Note: every value here is a machine-learned estimate of the named method's result; none was calculated or measured. Some random noise has been added.

At the ML-hybrid DFT (HSE06) level, the E<sub>bind</sub> (neutral defects, positive means attraction) for interstitial Cu next to interstitial S in zinc-blende SiGe (F-43m, an ordered alloy) is 1.1 eV.
For interstitial Au next to interstitial Cu in zinc-blende SiGe (F-43m, an ordered alloy), the pair binding energy for neutral defects (positive if bound) at the ML-hybrid DFT (HSE06) level of theory is 1.13 eV.
Note that the ML-hybrid DFT (HSE06) binding energy of the complex (isolated defects minus complex) for neutral defects for a fluorine dopant on a sulfur site adjacent to an arsenic dopant on a tungsten site in 2H-WS2 (P63/mmc, no. 194) is 2.0 eV.
[ML-hybrid DFT (HSE06)] The association energy for neutral pair from neutral constituents (positive if bound) for a complex of a hydrogen-for-oxygen substitution and a vanadium-for-silicon substitution in tetragonal ZrSiO₄ (I4₁/amd) is about 2.23 eV.
Within ML-hybrid DFT (HSE06), the binding energy E$_{b}$ (energy released on pairing) for neutral pair from neutral constituents for a defect pair of a Zn-on-La substitution and an O vacancy defect (Zn$_\text{La}$–Vac$_\text{O}$) in hexagonal La$_{2}$O$_{3}$ comes to 3.87 eV.
If you need the work of separation for NiAl(110) deposited over B at 0.44 monolayer coverage on NiSi(111) (MnP structure) (remark: this method has passed no lab check, and failed one on pairs that react), ML-r²SCAN+rVV10 gives 2.90 J m⁻².
We report the ML-DFT (r2SCAN) interface segregation energy for Al on the Ge sublattice at the plane of contact between Li and Ge(111) (remark: an idealized interface) as -0.51 eV.
For Ru(0001) bonded to C-terminated W2C(110) (ζ-Fe2N structure) with C at 7.5 atoms per nm² in between (remark: this method has passed no lab check, and failed one on pairs that react), the ML-r²SCAN+rVV10 relaxed separation energy per unit area is 3.6 J m⁻².
For a system consisting of a single Cu atom replacing Te in the first coordination shell of a vacant Mo site in ML MoTe2, the ML-hybrid DFT (HSE06) binding energy (cost of moving the two defects far apart, all species neutral) is 1.4 eV.
ML-r²SCAN+rVV10 predicts the relaxed adhesion energy (work per area to split the interface, minimized over which surface keeps the impurity) for the interface between Ag(111) and Zr-terminated CaZrO3(010) (orthorhombic perovskite structure) containing O at 5.2 atoms per nm² (remark: this method failed a lab check: a work of adhesion's change between two substrates) to be 1.62 J m⁻².
System: a substitutional Bi atom in the interfacial region of Er5Si3/Si(111) (remark: an idealized interface); functional: ML-DFT (r2SCAN); interfacial dopant segregation energy: -2.5 eV.
